Within ML-r²SCAN, a (111)-oriented surface of Mg₅CaO₆ [C2/m] is found to have an estimated surface bandgap Eg of 3.70 eV.